Surrogate-model predictions

[estimated r2SCAN+rVV10] C15 MgCu₂ (111)/hexagonal WN (0001) stack: work of separation per unit area = 4.84 J/m2
[estimated r2SCAN+rVV10] β-W (100)/perovskite CaSnO₃ (010) stack (remark: this method failed a lab check: work of separation): work of separation per unit area = 3.17 J/m2
[estimated r2SCAN+rVV10] orthorhombic TiGe₂ (001)/tetragonal GeO₂ (101) stack (remark: this method failed a lab check: work of separation): work of separation per unit area = 2.15 J/m2
[estimated r2SCAN+rVV10] hexagonal Nb₂AlC (10-10)/zircon-type GdVO₄ (100) stack (remark: this method failed a lab check: work of separation): work of separation per unit area = 1.03 J/m2
[estimated r2SCAN+rVV10] hexagonal Dy (0001)/hexagonal YGa₂ (0001) stack: work of separation per unit area = 2.71 J/m2
[estimated r2SCAN+rVV10] Pt3Sn(111) on CaMoO4(112) (scheelite structure) (remark: this method failed a lab check: a work of adhesion's change between two substrates): interface separation energy = 0.66 J/m2
[estimated r2SCAN+rVV10] Sc-terminated ScB₂ (0001) with an Ir (001) overlayer (remark: this method has passed no lab check, and failed one on pairs that react): interface separation energy = 5.99 J/m2
[estimated r2SCAN+rVV10] Fd-3m Ti2C(110) on Ima2 Sr2In2O5(100) (remark: this method failed a lab check: work of separation): work of separation per unit area = 5.73 J/m2
[estimated r2SCAN+rVV10] Fm-3m LaH2(111) on R-3m Bi(0001): work of separation per unit area = 0.89 J/m2
[estimated r2SCAN+rVV10] hexagonal Al₅C₃N (0001)/orthorhombic SrGa₂Te₄ (010) stack: work of separation per unit area = 0.41 J/m2
[estimated r2SCAN+rVV10] Pm-3m ZrRu(100) on P4/mmm MnAl(001): work of separation per unit area = 4.6 J/m2
[estimated r2SCAN+rVV10] hexagonal Mg (0001)/orthorhombic CaCl₂ (110) stack (remark: this method failed a lab check: work of separation): work of separation per unit area = 0.22 J/m2
[estimated r2SCAN+rVV10] tetragonal TiSb₂ (101)/rock-salt HoAs (100) stack: work of separation per unit area = 0.98 J/m2
[estimated r2SCAN+rVV10] trigonal V₆C₅ (0001)/hexagonal AuSn (0001) stack: work of separation per unit area = 2.71 J/m2
[estimated r2SCAN+rVV10] Pm-3m LaPd3(110) on P63mc MoN(10-10): work of separation per unit area = 2.9 J/m2
[estimated r2SCAN+rVV10] tetragonal Co₂B (110)/cubic SrSe (100) stack (remark: this method failed a lab check: work of separation): work of separation per unit area = 1.34 J/m2